Estimated by a model fitted to DFT

monoclinic ZrO2 (space group P21/c), N_O substitutional defect next to In on the Zr sublattice | surrogate HSE06 (remark: shallow levels aren't counted) | +4/+3 ionization level above the VBM 1.01 eV